{"formula": "NaCl (001) covered by Ni (001)", "xc": "ML-r2SCAN+rVV10 with HSE06 band edges", "electron barrier [eV]": 2.4}
{"formula": "Ba3GeSe5", "sg": "I4/mcm", "case": "H at an interstitial site (H_i), defect formation energy minimized over growth conditions", "xc": "ML-r2SCAN+rVV10 with HSE06 band edges", "remark": "further charges may be stable", "formation energy with Fermi level in mid gap [eV]": 1.4}